| Formula | Space group | Theory | Result |
|---|---|---|---|
| Sr$_2$Y$_3$ZrGaO$_8$ | P$\bar{3}$m1 | ML-r²SCAN | electronic permittivity by r2SCAN 5.31 |
| melilite-type Ba$_2$MgGe$_2$O$_7$ | - | ML-r²SCAN | electronic permittivity 2.99 |
| NaHgAsSe$_4$ | I$\bar{4}$ | ML-r²SCAN | electronic permittivity by r2SCAN 6.77 |
| Pr$_{15}$GdO$_{24}$ | C2 | ML-HSE06 | electronic permittivity 3.71 |
| Y$_2$MoO$_5$ | P4/m | ML-r2SCAN and HSE06 | electronic permittivity 4.77 |
| NbGeSb$_2$O$_7$ | P2$_1$/c | ML-PBEsol+U | electronic permittivity 5.15 |
| calcium pyroarsenate | P2$_1$/c | ML-HSE06 | electronic permittivity 2.82 |
| ZnHfN$_2$ | Pca2$_1$ | ML-HSE06 | electronic permittivity 6.04 |
| inverse spinel manganese ferrite | P4$_1$22 | ML-r2SCAN+U+rVV10 and HSE06 | electronic permittivity 5.29 |
| Nd$_4$Sn$_3$O$_{12}$ | P$\bar{1}$ | ML-r2SCAN and HSE06 | electronic permittivity 3.96 |
| Cs$_7$Sn$_4$Pt$_{14}$S$_{26}$ | Cm | ML-r²SCAN | electronic permittivity by r2SCAN 6.72 |
| Sr$_{16}$Nb$_7$Ru$_3$O$_{37}$ | P$\bar{6}$ | ML-PBEsol+U | electronic permittivity 5.29 |
| Hg3(AsO4)2 | P21/c | ML-r²SCAN | electronic permittivity by r2SCAN 4.04 |
| K$_4$TeI$_2$ | I4/mmm | ML-r²SCAN | electronic permittivity by r2SCAN 2.95 |
| In$_4$Si$_4$WO$_{17}$ | C2/m | ML-HSE06, on the structure from r2SCAN+U | electronic permittivity 3.38 |
| Mg15Ga3CoTe5Se14 | R3 | ML-r²SCAN | electronic permittivity by r2SCAN 5.43 |
| ZnCd3Te4 | P-43m | ML-r²SCAN | electronic permittivity by r2SCAN 7.59 |
| L-LiTa$_3$O$_8$ | - | ML-HSE06 | electronic permittivity 4.32 |
| Cu$_3$HfO$_4$ | C2/m | ML-r2SCANh | electronic permittivity 5.01 |
| K5CaCu5WO9 | Pm | ML-r2SCAN+U and HSE06 | electronic permittivity 3.25 |
| MnP$_2$SeO$_7$ | P$\bar{1}$ | ML-HSE06 | electronic permittivity 2.87 |
| RbB6C | Amm2 | ML-r²SCAN | electronic permittivity 6.62 |
| K3Li3Be6BAs7 | P312 | ML-r²SCAN | electronic permittivity by r2SCAN 7.20 |
| HfSi$_2$O$_6$ | C2/c | ML-r²SCAN | electronic permittivity 2.92 |
| Cs$_2$ScCuP$_2$ | P$\bar{4}$m2 | ML-r²SCAN | electronic permittivity by r2SCAN 6.95 |
| Na$_5$Li$_5$Ag$_2$Ge$_4$S$_{14}$ | C2/c | ML-r2SCANh | electronic permittivity 4.21 |
| Zn$_3$BePo$_4$ | P$\bar{4}$3m | ML-r²SCAN | electronic permittivity by r2SCAN 10.3 |
| CsUPd$_2$Se$_4$S | Cm | ML-r²SCAN | electronic permittivity by r2SCAN 9.0 |
| DyMnF$_7$ | P2$_1$/c | ML-r2SCAN+U and HSE06 | electronic permittivity 2.54 |
| NaW$_2$SbO$_8$ | C2 | ML-HSE06 | electronic permittivity 4.15 |
| Ho$_2$VGa$_2$PO$_{11}$ | I$\bar{4}$m2 | ML-HSE06 | electronic permittivity 3.57 |
| Li$_2$MgGe | F$\bar{4}$3m | ML-r²SCAN | electronic permittivity by r2SCAN 16.4 |